Calculated results with some random noise added

Crystal; Symmetry; System; Theory; Remark; Result
BeO; -; F in interstitial configuration carrying total charge -1, wurtzite; approximate r2SCAN; -; energy barrier for diffusion (excluding formation) (within the (0 0 1) plane) 0.94 eV
LaAlO3; R-3c; interstitial Mo atoms in the +2 charge state, rhombohedral, unpaired electrons: 4; approximate r2SCAN; "If the spin changes on the way, to 2 unpaired electrons, the barrier in r2SCAN could be as low as 0.89 eV; If the spin changes on the way, to 2 unpaired electrons, the barrier in HSE06 could be as low as 0.89 eV; If the spin changes on the way, to 0 unpaired electrons, the barrier in r2SCAN in the smaller cell could be as low as 1.03 eV; In r2SCAN, in the smaller cell, this record's own spin lies at only 1.24 eV at the highest saddle of the path with 0 unpaired electrons"; migration barrier (in all three dimensions) 2.22 eV
3C-SiC; -; nearest-neighbor pair of boron substituting for carbon and an aluminum atom occupying a silicon site; approximate HSE06; -; reaction energy gain for Al_Si(-1) + B_C(0) → Al_Si–B_C(-1) 0.15 eV
Hf0.5Zr0.5O2 in hafnia's polar orthorhombic form, with Hf and Zr in alternate (001) planes; -; Y_Hf substitutional defect and the F-on-O substitution on neighbouring sites; approximate HSE06; -; +1/0 level relative to the VBM -0.01 eV
cubic BAs; -; vacancy of As next to interstitial H; approximate HSE06; "v_As–H_i(-1) can rearrange into a lower defect; v_As–H_i can rearrange into a lower defect; v_As(0) can rearrange into a lower defect"; binding energy (positive if they attract) (v_As(0) + H_i(-1) → v_As–H_i(-1)) 4.19 eV
zinc-blende GaAs; -; Te substituting for As in the first coordination shell of the As_Ga substitutional defect; approximate HSE06; -; binding energy (positive if they attract) (As_Ga(0) + Te_As(+1) + e⁻ → As_Ga–Te_As(0)) 0.61 eV
zinc-blende GaP; -; complex of a Si atom occupying a Ga site and a vacant P site; approximate HSE06; "Si_Ga–v_P can rearrange into a lower defect; v_P can rearrange into a lower defect"; binding energy for E_F pinned at the valence band's top -0.67 eV
zinc-blende InP; F-43m; first-neighbour pair formed by the O-on-P substitution and the O-on-P substitution; approximate HSE06; -; binding energy in the neutral charge state 0.46 eV
cubic Y2O3; -; vacancy on the O sublattice and Al at a site normally held by Y on neighbouring sites; approximate HSE06; -; neutral complex dissociation energy 0.56 eV
crystalline InGaZnO4, with Ga and Zn ordered in rows; -; one N atom in place of a host O atom adjacent to the V_Zn defect; approximate HSE06; "N_O–v_Zn(+2) can rearrange into a lower defect; the host may rearrange around N_O–v_Zn(+2); N_O–v_Zn can rearrange into a lower defect; N_O(+4) may not be converged"; complex binding energy, N_O(+4) + v_Zn(-2) → N_O–v_Zn(+2) 4.23 eV
sinoite (Si2N2O); -; 1NN complex of a single Si vacancy with substitutional F on the O site; approximate HSE06; "the host may rearrange around F_O–v_Si(+1); v_Si can rearrange into a lower defect"; complex binding energy for total charge +1 3.72 eV
molybdenite (MoS2); P63/mmc; nearest-neighbor pair of a Ta_Mo substitution and a Se_S substitution; approximate HSE06; -; binding energy in the neutral charge state 0.04 eV